Properties predicted by machine learning for possibly hypothetical materials.

Cu(001) in contact with Ga2O3(11−20) (corundum structure) by ML-r2SCAN+rVV10 with HSE06 band edges => n-type Schottky barrier 0.77 eV